Estimates, from a fitted model

Columns: ML-estimated elastic constant C44 [GPa]; ML-estimated enthalpy of formation [eV/atom]; ML-estimated shear modulus G [GPa]; ML-estimated average atomic volume [Å³]
Cr$_{3}$Ni$_{4}$Rh$_{3}$ is 138, -0.08, 100, 12.43
Ti$_{4}$MnAl$_{7}$ is 80, -0.39, 75, 15.76
C0.75Os0.25 is 179, 0.23, 220, 9.03
Mo$_{0.78}$Fe$_{0.22}$ is 93, 0.04, 100, 14.71
P6$_{3}$ KO$_{4}$RbS is 13.2, -2.12, 15, 16.66
K3LiCr2O8 is 13.3, -2.08, 14, 15.73
Rb$_{4}$CaCl$_{6}$ is 6.3, -2.42, 9, 33.4
Ru0.19Au0.81 is 52, 0.18, 38, 16.25